Properties predicted by machine learning for known or invented materials:

Ca1 La1 Ni1 Sn2 Th2 [#8] by ML-r2SCAN meta-GGA => bulk elastic modulus 59 GPa
La1 O4 Sb1 [#119] by ML-r2SCAN+U => bulk elastic modulus 124 GPa
SrCaTeS [P-1] by ML-r2SCAN+rVV10 => bulk elastic modulus 45 GPa
Y2Rh3Ru [R-3m] by ML-r2SCAN meta-GGA => bulk elastic modulus 169 GPa
Sr2BiRuO6 [C2/m] by ML-r2SCAN+rVV10 => bulk elastic modulus 144 GPa
Ru7RhB16 [Imm2] by ML-r2SCAN meta-GGA => bulk elastic modulus 303 GPa
As1 Cd1 Ge2 P3 Zn1 [#1] by ML-r2SCAN+rVV10 => bulk elastic modulus 78 GPa
SrY2Ta6N9 (strontium yttrium tantalum nitride) [#63] by ML-r2SCAN meta-GGA => bulk elastic modulus 254 GPa
Pd8GaAs2 (palladium gallium arsenide) [#71] by ML-r2SCAN meta-GGA => bulk elastic modulus 160 GPa
KHfO(PO4) [C2/c] by ML-r2SCAN meta-GGA => bulk elastic modulus 83 GPa
Al6 P8 Si1 Zn1 [#156] by ML-r2SCAN meta-GGA => bulk elastic modulus 90 GPa
Y5Ge2Te2 [Cmce] by ML-r2SCAN+rVV10 => bulk elastic modulus 68 GPa
Mg2In3BiO9 (magnesium indium bismuth oxide) [#114] by ML-r2SCAN meta-GGA => bulk elastic modulus 150 GPa
As4 Hg3 Sb4 Te6 Y6 [#64] by ML-r2SCAN+rVV10 => bulk elastic modulus 58 GPa
Ca3Zn4Ag2 intermetallic [#12] by ML-r2SCAN meta-GGA => bulk elastic modulus 47 GPa
Mn2TlCuSe4 (manganese thallium copper selenide) [#160] by ML-r2SCAN meta-GGA => bulk elastic modulus 41 GPa
Co4Au3Al intermetallic [#12] by ML-r2SCAN meta-GGA => bulk elastic modulus 159 GPa
Al4 Bi3 Cu1 In2 Pd1 Rb2 [#1] by ML-r2SCAN+rVV10 => bulk elastic modulus 34 GPa
V2RuO (vanadium ruthenium oxide) [#119] by ML-r2SCAN+rVV10 => bulk elastic modulus 243 GPa
O2 Pd1 Si1 [#194] by ML-r2SCAN meta-GGA => bulk elastic modulus 211 GPa
Y3Ir2Ga2 intermetallic [#57] by ML-r2SCAN meta-GGA => bulk elastic modulus 104 GPa
Sc2SiP [Cmcm] by ML-r2SCAN meta-GGA => bulk elastic modulus 102 GPa
Au1 Ba4 N1 Ru1 Si2 Zn1 [#187] by ML-r2SCAN meta-GGA => bulk elastic modulus 47 GPa
Sr2PtN2 [I4/mmm] by ML-r2SCAN meta-GGA => bulk elastic modulus 78 GPa
Po3 S1 Se10 Ta8 [#62] by ML-r2SCAN+rVV10 => bulk elastic modulus 57 GPa
CaLaCuSn [F-43m] by ML-r2SCAN meta-GGA => bulk elastic modulus 51 GPa
Pd5P (palladium phosphide) [#12] by ML-r2SCAN meta-GGA => bulk elastic modulus 169 GPa
KNaAu4 intermetallic [#212] by ML-r2SCAN meta-GGA => bulk elastic modulus 69 GPa
Er4 Eu7 Nb1 Te16 Tm4 [#160] by ML-r2SCAN+rVV10 => bulk elastic modulus 52 GPa
AlZnNiAg5 intermetallic [#119] by ML-r2SCAN meta-GGA => bulk elastic modulus 116 GPa
BaZn3Al2 intermetallic [#191] by ML-r2SCAN meta-GGA => bulk elastic modulus 56 GPa
Sc2GaTe4 (scandium gallium telluride) [#63] by ML-r2SCAN meta-GGA => bulk elastic modulus 39 GPa